Formula, Space group, Theory, Plasma frequency [eV]
SrCaMg2Pt2, P-1, ML-r2SCAN meta-GGA, 3.50
Nb2VMo2, R-3m, ML-r2SCAN meta-GGA, 5.98
La₂Pd₁₂P₇, P-3, ML-r2SCAN meta-GGA, 2.47
SrMg4Ag, Pmma, ML-r2SCAN meta-GGA, 4.54